Machine-learning estimates for known or invented materials (not calculations)

Cs2U3Se6S10 [C2/m]; ML-GW (G₀W₀@r²SCAN); estimated Eg: 1.63 eV
Sr2Pt3Bi2 [C2/m]; ML-DFT-r2SCAN; heat of formation: -0.67 eV/atom
CaYIr2Al [Imm2, no. 44], neutral iridium monovacancy (V_{Ir}), Ir-rich; ML-DFT-r2SCAN; defect formation energy: 2.40 eV
Sb2AsO6 [P42/mnm, no. 136]; ML-DFT-HSE06; estimated Eg: 0.00 eV
Dy4Sb3 [I-43d, no. 220]; ML-DFT-r2SCAN; electron-phonon resistivity at 300 K: 123 micro-ohm cm
Li2GeTe3Mo4Au [I41md]; ML-r²SCAN+rVV10; incompressibility: 76 GPa
ordered MgSe0.75S0.25 [Pmn21, no. 31], phosphorus-for-selenium substitution (P_{Se}); ML-DFT-HSE06 (remark: further charges may be stable); (0/-) CTL above the VBM: 1.56 eV
BAs [F-43m, no. 216], carbon-for-arsenic substitution (C_{As}); ML-r²SCAN with HSE06 band edges (remark: further charges may be stable); (0/-) CTL above the VBM: 0.04 eV
Au6Si [Fddd, no. 70]; ML-DFT-r2SCAN; unscreened plasma frequency: 5.35 eV
CaNiRuP2(001) [I-4m2, no. 119]; ML-DFT-r2SCAN; E_surf: 0.94 J/m^2
K6Rb2Sn3GeO12 [P21/c], at 300 K; ML-DFT-r2SCAN; lattice thermal conductivity κl in the absence of isotopic disorder: 0.69 W/(m·K)
AgO2 [Pa-3, no. 205]; ML-HSE06 with spin-orbit coupling; estimated Eg: 0.06 eV
YSb/AlGaN2(10-10) Schottky junction; ML-DFT-r2SCAN; interface energy: 0.98 J/m^2
Cu with Mg in solid solution (600 K); ML-DFT-r2SCAN; grain boundary segregation free energy: -0.46 eV
glassy Nb-Al-O (cation ratio Nb:Al = 81:19); ML-r²SCAN+rVV10 (remark: a learned potential made the glass); volumetric mass density: 4.05 g/cm^3
Ca3CuO2F2 [Cmmm, no. 65]; ML-DFT-r2SCAN; heat of formation: -2.98 eV/atom
Ge0.9375Sn0.0625/In0.5625Al0.4375As on ZnSe0.3125Te0.6875(110); ML-HSE06 + SOC (remark: this method failed a lab check); CBO (In0.5625Al0.4375As relative to Ge0.9375Sn0.0625): 0.48 eV
Cmcm ZrSi2(001) contact on R-3m Bi2Te2Se(0001); ML-r²SCAN+rVV10 with HSE06 band edges (remark: this method failed a lab check); electron Schottky barrier: -0.76 eV
C2/c SrSiO3(100)/P4/nmm AcOBr(001) stack; ML-r²SCAN+rVV10 (remark: this method failed a lab check); work of separation (WoS): 0.38 J/m^2
Mo3As [P4/ncc], Mo migration by the interstitial mechanism, path: the easiest; ML-r²SCAN on a learned potential's paths; migration barrier: 0.49 eV
CsKSr2Nb2Se8 [P-1]; ML-r²SCAN+rVV10 (remark: without LO-TO splitting); maximum zone-center phonon frequency (no LO-TO splitting): 329 cm^-1
Rb3FeNp2O9 [P-3m1, no. 164]; ML-DFT-HSE06; estimated Eg: 2.36 eV
Au(111)/Sc-terminated aluminium diboride-structured ScB2(0001) interface; ML-r²SCAN+rVV10 (remark: this method failed a lab check); interfacial cleavage energy: 3.91 J/m^2
glassy Se-As-Te-Sb (20 at.% As, 19 at.% Te and 11 at.% Sb, balance Se); ML-DFT-HSE06 (remark: a learned potential made the glass); estimated bandgap without tail states: 1.70 eV
glassy lanthanum tantalum silicon oxide (La0.53Ta0.32Si0.15O1.895); ML-DFT-r2SCAN (remark: a learned potential made the glass); estimated band gap including tail states: 4.16 eV
glassy Si32.6Mg2.1O61.4N3.9; an ML model of a learned potential; volumetric mass density: 2.29 g/cm^3
ZrOs2 on β-Ga2O3(-201); ML-r²SCAN with HSE06 band edges (remark: this method failed a lab check); electron Schottky barrier: -0.11 eV
glassy SiC0.754 (2.403 g/cc); ML-r²SCAN+rVV10 (remark: a learned potential made the glass); energy of formation from the elements: 0.31 eV/atom
Bi6LaO12 [R-3, no. 148]; ML-DFT-r2SCAN; heat of formation: -1.48 eV/atom
Ba0.5Pb0.5ZrO3/LaInO3, coherently strained to (001)-oriented SrZr0.5Sn0.5O3; an ML model of a dielectric-dependent hybrid + SOC (remark: this method failed a lab check); CBO (LaInO3 relative to Ba0.5Pb0.5ZrO3): 0.25 eV
ErGa2/Ge(111) Schottky junction; ML-DFT-r2SCAN; interface energy: 0.34 J/m^2
I-42d MgGeAs2(110) on F-43m NbFeSb(110); ML-r²SCAN+rVV10 (remark: this method failed a lab check); work of separation (WoS): 2.26 J/m^2